Q: What does ML-DFT (r2SCAN) give for TiPd<sub>6</sub>Al<sub>2</sub> [C2/m, #12]?
A: The plasma frequency is 3.80 eV.

Task: estimate the ML-DFT (r2SCAN) result for TaMn<sub>5</sub>V<sub>12</sub>Ge<sub>3</sub>B<sub>6</sub> [Pmmm, #47].
Answer: plasma frequency 1.98 eV

Q: What does ML-DFT (r2SCAN) give for Rh<sub>2</sub>MnOs [Pmmm, #47]?
A: The plasma frequency is 4.56 eV.

Task: estimate the ML-DFT (r2SCAN) result for Sr<sub>5</sub>Au<sub>2</sub>Sn<sub>5</sub> [Cmc2<sub>1</sub>, #36].
Answer: plasma frequency 2.41 eV

Task: estimate the ML-DFT (r2SCAN) result for Sc3MgRu2 [P4/mmm].
Answer: plasma frequency 4.55 eV

Q: What does ML-DFT (r2SCAN) give for RhPt<sub>6</sub>Mg [P4/mmm, #123]?
A: The plasma frequency is 5.09 eV.

Task: estimate the ML-DFT (r2SCAN) result for Lu<sub>3</sub>Nb<sub>16</sub>Pd<sub>6</sub> [R-3, #148].
Answer: plasma frequency 2.41 eV

Task: estimate the ML-DFT (r2SCAN) result for BaGaSn<sub>3</sub> [I4mm, #107].
Answer: plasma frequency 5.64 eV

Task: estimate the ML-DFT (r2SCAN) result for Ca<sub>2</sub>CoGa<sub>6</sub> [P-3m1, #164].
Answer: plasma frequency 3.47 eV

Q: What does ML-r2SCAN, from the Fermi surface give for MnTa<sub>3</sub>V<sub>8</sub>N<sub>6</sub> [Cm, #8]?
A: The mean plasma frequency is 2.64 eV.

Q: What does ML-DFT (r2SCAN) give for HfTi2Zn3 [P-3m1]?
A: The plasma frequency is 1.80 eV.

Task: estimate the ML-DFT (r2SCAN) result for FeGaAl [I4mm, #107].
Answer: plasma frequency 1.14 eV